Estimated by a model fitted to DFT

Compound	Space group	System	Theory	Remark	Result
zinc-blende InP	-	Ti occupying one In site next to one Ga atom in place of a host P atom	ML-predicted HSE06	shallow levels aren't counted	ε(0/-1) − E_V 0.79 eV
cubic Sc2O3	Ia-3	B replacing a Sc atom next to a N_O substitution	ML-estimated HSE06	shallow levels aren't counted	transition level for +5/+4 relative to the VBM 0.28 eV
zinc-blende GaSb	-	sodium interstitial beside a V_Ga vacancy	ML-HSE06	shallow levels aren't counted	E(-1/-2) − E_VBM 0.05 eV
zinc-blende SiGe	F-43m	H on Ge's site next to interstitial Cr, an ordered alloy	surrogate HSE06	shallow levels aren't counted	transition level for +1/0 relative to the VBM 0.28 eV
α-quartz SiO2	-	Ge on Si's site next to interstitial N	ML-predicted HSE06	shallow levels aren't counted	transition level above valence band (0/-1) 3.74 eV
diamond	-	Si_C substitutional defect paired with an interstitial C atom at nearest-neighbour distance	ML-estimated HSE06	shallow levels aren't counted	0/-1 level relative to the VBM 3.33 eV
zinc-blende CdTe	-	C_Cd-H_i pair	ML-estimated HSE06	shallow levels aren't counted	energy of the +1/-1 transition above the valence band top 1.38 eV
monoclinic HfO2	-	nearest-neighbour pair of interstitial Na and Ba on the Hf sublattice	estimated HSE06	shallow levels aren't counted	transition level above valence band (+1/-1) 1.39 eV
α-Al2O3	R-3c	Be on Al's site next to Ca on Al's site	ML-estimated HSE06	shallow levels aren't counted	ε(+1/0) above the valence band maximum 0.92 eV
silicon	-	interstitial F with the Cu_i defect as its nearest neighbour	estimated HSE06	shallow levels aren't counted	+2/0 level relative to the VBM 0.27 eV
β-Ga2O3	C2/m	Cl_O-Na_Ga complex	estimated HSE06	shallow levels aren't counted	energy of the +2/+1 transition above the valence band top 0.35 eV
B1 MgO	-	Al atom occupying a Mg site paired with a N atom at an interstitial site	ML-HSE06	shallow levels aren't counted	energy of the +2/+1 transition above the valence band top 1.79 eV